README: all listed values are machine-learned estimates of what the stated method would give and should not be cited as calculations or measurements. Some random noise has been added.

Next is Li at an interstitial site located at the SiGe(001)/Mg boundary (remark: an idealized interface), where ML-DFT (r2SCAN) puts the interfacial segregation energy at about -1.22 eV.
With the ML-DFT (r2SCAN) functional, the solute segregation energy (energy with the dopant at its preferred interface site less that with it in the semiconductor) for a single Pt interstitial at the interface between Al$_2$Ti$_2$O$_7$ and Si(001) (remark: an idealized interface; a learned potential made the glass) works out to -0.4 eV.
Checked the ML-DFT (r2SCAN) segregation energy (minimum dopant energy over interface sites minus its energy within the semiconductor) for substitutional Mg at the interface of ZrGe$_2$ on Ge(001) (remark: an idealized interface) and got -1.8 eV.
Modelling a substitutional N atom placed at the Mo$_3$Ga-on-Si(111) interface (remark: an idealized interface) with ML-DFT (r2SCAN), one finds that the interfacial segregation energy (energy at the preferred interface site, taking the semiconductor interior as zero) is -2.3 eV.
For an extra Fe atom between lattice sites in the interfacial region of Pd$_5$In$_3$ (relaxed from COD 1539292)/Si(111) (remark: an idealized interface), the bulk-to-interface segregation energy at the ML-DFT (r2SCAN) level of theory is -1.61 eV.
